## amorphous Ag15Se33Te52
ML-r2SCAN with HSE06's shift results
remark: a learned potential made the glass; this method failed a lab check
predicted Eg (Tauc): 0.4 eV

## amorphous TiO$_{2}$–La$_{2}$O$_{3}$–Lu$_{2}$O$_{3}$ (60.1 mol% TiO$_{2}$, 28 mol% La$_{2}$O$_{3}$, 11.9 mol% Lu$_{2}$O$_{3}$)
ML-r2SCAN with HSE06's shift results
remark: a learned potential made the glass; this method failed a lab check
predicted Eg (Tauc): 4.5 eV